Properties predicted by machine learning for possibly hypothetical materials.

ML-r2SCAN run on Mn2AlB4HO10 (R3), neutral vacant oxygen site, at the O-rich extreme finished: formation energy = 5.71 eV
ML-HSEsol run on Ba2AsBr (I41/amd) finished: static dielectric constant κ = 15.6